# Learned estimates of DFT results for materials that may not exist

Compound  Symmetry  System  Functional  Median speed (heat carriers) [km/s]
KNi₄(AsO₄)₃  R3c, rhombohedral  absolute temperature 300 K  ML-r²SCAN  3.03